Q: What does ML-r2SCAN meta-GGA give for the (111) facet of CaZn4Si3 (space group I-42m)?
A: The specific surface energy is 0.70 J m⁻².

Task: estimate the ML-r2SCAN+rVV10 result for the (103) facet of Cr3As2S (space group Immm).
Answer: specific surface energy 1.04 J m⁻²

Task: estimate the ML-r2SCAN+U result for the (01-1) facet of BiZnO(AsO4) (space group P-1).
Answer: specific surface energy 0.62 J m⁻²

Q: What does ML-r2SCAN+rVV10 give for the (013) facet of La5Pd4S (space group Immm)?
A: The specific surface energy is 0.99 J m⁻².